Values estimated by a neural network (not calculations).

## monoclinic ZrPtSr3Se4S2 [Cc]
ML-r2SCAN results
formation energy: -1.80 eV/atom